Machine-learning estimates, not calculations

estimated r2SCAN+rVV10 run on tetragonal V3B2 (100)/tetragonal AgLaOS (001) interface (remark: this method failed a lab check: work of separation) finished: work of separation per unit area = 3.08 J m-2
estimated r2SCAN+rVV10 run on I4/mmm Gd2BiO2(001) on P6/mmm ThNi2(10-11) finished: work of separation per unit area = 2.38 J m-2
estimated r2SCAN+rVV10 run on cubic FeRh (110)/rhombohedral ZnPtF6 (12-32) interface (remark: this method failed a lab check: work of separation) finished: work of separation per unit area = 2.62 J m-2
estimated r2SCAN+rVV10 run on monoclinic TiS3 (001)/orthorhombic Sr3GeO (010) interface finished: work of separation per unit area = 0.94 J m-2
estimated r2SCAN+rVV10 run on hexagonal Ho (0001)/hexagonal YCu5 (10-10) interface finished: work of separation per unit area = 3.2 J m-2
estimated r2SCAN+rVV10 run on orthorhombic Ru5Si3 (100)/cubic YPt3 (100) interface finished: work of separation per unit area = 4.34 J m-2
estimated r2SCAN+rVV10 run on tetragonal PaAs2 (001)/cubic ScNiBi (110) interface (remark: this method failed a lab check: work of separation) finished: work of separation per unit area = 1.38 J m-2
estimated r2SCAN+rVV10 run on cubic YPt3 (100)/C49 ZrSi2 (010) interface finished: work of separation per unit area = 4.77 J m-2
estimated r2SCAN+rVV10 run on CsCl-type YbPd (110)/C40 NbGe2 (0001) interface finished: work of separation per unit area = 2.45 J m-2
estimated r2SCAN+rVV10 run on cubic Ni3Ge (111)/NaTl-type LiGa (111) interface finished: work of separation per unit area = 1.92 J m-2
estimated r2SCAN+rVV10 run on hexagonal Ru7B3 (0001)/hexagonal Ho (0001) interface finished: work of separation per unit area = 4.77 J m-2
estimated r2SCAN+rVV10 run on cubic Mo3Ga (111)/rhombohedral RbHoO2 (0001) interface (remark: this method failed a lab check: work of separation) finished: work of separation per unit area = 0.54 J m-2
estimated r2SCAN+rVV10 run on P63/mmc Pt2B(10-10) on R-3c NaNO3(0001) (remark: this method failed a lab check: work of separation) finished: work of separation per unit area = 0.53 J m-2
estimated r2SCAN+rVV10 run on tetragonal Zr5Te4 (100)/tetragonal CuInS2 (110) interface (remark: this method failed a lab check: work of separation) finished: work of separation per unit area = 1.05 J m-2
estimated r2SCAN+rVV10 run on bcc Mo (110)/trigonal TiS2 (0001) interface (remark: this method failed a lab check: work of separation) finished: work of separation per unit area = 2.38 J m-2
estimated r2SCAN+rVV10 run on fcc Pt (100)/rhombohedral MgCO3 (10-14) interface (remark: this method failed a lab check: work of separation) finished: work of separation per unit area = 0.57 J m-2